Formula  Symmetry  System  Functional  Electron affinity χ [eV]
Ac10S19(110) surface  #86  from the bulk band edges  ML-DFT-r2SCAN  3.41
LiY2HO3  Immm  (001) surface, from the bulk band edges  ML-DFT-HSE06  1.43